Surrogate-model predictions

Task: estimate the estimated HSE06 result for P_Se with a neighbouring V_Se in charge state +3 in ZnSe (zinc-blende).
Answer: migration barrier 1.5 eV

Task: estimate the ML-HSE06 result for Ag on the Zr sublattice and the B-on-Zr substitution side by side in monoclinic ZrO2.
Answer: binding energy (positive if they attract) (Fermi level at the conduction band's bottom) 0.04 eV

Q: What does ML-HSE06 give for a complex of P in place of one Hf atom and a Sc atom occupying a Hf site in ferroelectric orthorhombic HfO2 (remark: shallow levels aren't counted)?
A: The -2/-4 charge-state transition energy above the VBM is 5.23 eV.

Task: estimate the ML-predicted HSE06 result for one La atom in place of a host Al atom in the first coordination shell of substitutional Y on the Al site in wurtzite AlN.
Answer: binding energy (positive if they attract) (Fermi level at the conduction band's bottom) -0.01 eV